# Estimates from a network trained on simulations for materials that may not exist (not first-principles results)

an ML model of a dielectric-dependent hybrid + SOC run on β-Al1.25In0.5Ga0.25O3/β-(AlxGa1−x)2O3 (x = 0.625) heterostructure, pseudomorphic on β-Ga2O3(001) (remark: this method failed a lab check) finished: hole barrier from the first layer into the second = 0.11 eV
an ML model of a dielectric-dependent hybrid + SOC run on YInO3/BaxPb1−xTiO3 (x = 0.5) heterostructure, pseudomorphic on Ba0.5Pb0.5SnO3(001) (remark: this method failed a lab check) finished: hole barrier from the first layer into the second = -0.64 eV
an ML model of a dielectric-dependent hybrid + SOC run on LaAl0.5Y0.5O3/Ba0.5Ca0.5Hf0.75Ge0.25O3 on SrTiO3(001) (remark: this method failed a lab check) finished: hole barrier from the first layer into the second = 0.40 eV
an ML model of a dielectric-dependent hybrid + SOC run on β-In0.5Ga1.5O3/β-Al1.5In0.25Ga0.25O3 on β-Ga2O3(001) (remark: this method failed a lab check) finished: hole barrier from the first layer into the second = 0.43 eV
an ML model of a dielectric-dependent hybrid + SOC run on PbHfxSn1−xO3 (x = 0.25)/PbGeO3 heterostructure, pseudomorphic on PbHf0.25Sn0.75O3(001) (remark: this method failed a lab check) finished: hole barrier from the first layer into the second = -0.20 eV
an ML model of a dielectric-dependent hybrid + SOC run on SrSnO3/LaAlxY1−xO3 (x = 0.75) heterostructure, pseudomorphic on SrHfO3(001) (remark: this method failed a lab check) finished: hole barrier from the first layer into the second = -0.67 eV
an ML model of a dielectric-dependent hybrid + SOC run on β-(AlxGa1−x)2O3 (x = 0.625)/β-Ga2O3 heterostructure, pseudomorphic on β-In0.25Ga1.75O3(010) (remark: this method failed a lab check) finished: hole barrier from the first layer into the second = -0.07 eV
an ML model of a dielectric-dependent hybrid + SOC run on KTaxNb1−xO3 (x = 0.75)/PbSnO3 heterostructure, pseudomorphic on LaScO3(001) (remark: this method failed a lab check) finished: hole barrier from the first layer into the second = -0.43 eV
an ML model of a dielectric-dependent hybrid + SOC run on β-(AlxGa1−x)2O3 (x = 0.375)/β-(AlxGa1−x)2O3 (x = 0.625) heterostructure, pseudomorphic on β-Al0.5Ga1.5O3(010) (remark: this method failed a lab check) finished: hole barrier from the first layer into the second = 0.08 eV
an ML model of a dielectric-dependent hybrid + SOC run on PbHf0.75Sn0.25O3/KTaO3 on SrSnO3(001) (remark: this method failed a lab check) finished: hole barrier from the first layer into the second = 0.77 eV
an ML model of a dielectric-dependent hybrid + SOC run on La0.5Y0.5Al0.75In0.25O3/Ba0.5Pb0.5Hf0.75Ti0.25O3 heterostructure, pseudomorphic on KNbO3(001) (remark: this method failed a lab check) finished: hole barrier from the first layer into the second = -0.88 eV
an ML model of a dielectric-dependent hybrid + SOC run on β-Ga2O3/β-(AlxGa1−x)2O3 (x = 0.75) heterostructure, pseudomorphic on β-Ga2O3(−201) (remark: this method failed a lab check) finished: hole barrier from the first layer into the second = 0.36 eV
an ML model of a dielectric-dependent hybrid + SOC run on PbSnO3/Y0.5Bi0.5ScO3 on SrHf0.5Sn0.5O3(001) (remark: this method failed a lab check) finished: hole barrier from the first layer into the second = -0.17 eV
an ML model of a dielectric-dependent hybrid + SOC run on β-(AlxGa1−x)2O3 (x = 0.125)/β-AlxIn1−xGaO3 (x = 0.5) heterostructure, pseudomorphic on β-Al1.25Ga0.75O3(−201) (remark: this method failed a lab check) finished: hole barrier from the first layer into the second = -0.49 eV
an ML model of a dielectric-dependent hybrid + SOC run on BaxSr1−xZrO3 (x = 0.5)/KNbO3 heterostructure, pseudomorphic on GdScO3(001) (remark: this method failed a lab check) finished: hole barrier from the first layer into the second = -0.33 eV
an ML model of a dielectric-dependent hybrid + SOC run on β-(AlxGa1−x)2O3 (x = 0.625)/β-Ga2O3 heterostructure, pseudomorphic on β-Ga2O3(−201) (remark: this method failed a lab check) finished: hole barrier from the first layer into the second = -0.26 eV
an ML model of a dielectric-dependent hybrid + SOC run on Ba0.5Ca0.5Hf0.25Sn0.75O3/SrxPb1−xSnO3 (x = 0.5) heterostructure, pseudomorphic on Sr0.5Pb0.5Zr0.25Hf0.75O3(001) (remark: this method failed a lab check) finished: hole barrier from the first layer into the second = -1.00 eV
an ML model of a dielectric-dependent hybrid + SOC run on β-(AlxGa1−x)2O3 (x = 0.25)/β-Y2O3 heterostructure, pseudomorphic on β-AlGaO3(001) (remark: this method failed a lab check) finished: hole barrier from the first layer into the second = -0.04 eV
an ML model of a dielectric-dependent hybrid + SOC run on BaSnO3/Ba0.5Pb0.5SnO3 on LaScO3(001) (remark: this method failed a lab check) finished: hole barrier from the first layer into the second = -0.55 eV
an ML model of a dielectric-dependent hybrid + SOC run on KNbxSb1−xO3 (x = 0.25)/KTaxSb1−xO3 (x = 0.75) heterostructure, pseudomorphic on SrTiO3(001) (remark: this method failed a lab check) finished: hole barrier from the first layer into the second = -0.09 eV
an ML model of a dielectric-dependent hybrid + SOC run on AgSbO3/AgTaO3 heterostructure, pseudomorphic on NdScO3(001) (remark: this method failed a lab check) finished: hole barrier from the first layer into the second = 0.11 eV
an ML model of a dielectric-dependent hybrid + SOC run on LaScO3/KTaO3 heterostructure, pseudomorphic on LaYO3(001) (remark: this method failed a lab check) finished: hole barrier from the first layer into the second = -0.17 eV
an ML model of a dielectric-dependent hybrid + SOC run on KSbO3/KNbO3 on BaSnO3(001) (remark: this method failed a lab check) finished: hole barrier from the first layer into the second = -0.25 eV
an ML model of a dielectric-dependent hybrid + SOC run on La0.5Y0.5Al0.75Sc0.25O3/KNbO3 heterostructure, pseudomorphic on KNbO3(001) (remark: this method failed a lab check) finished: hole barrier from the first layer into the second = -0.20 eV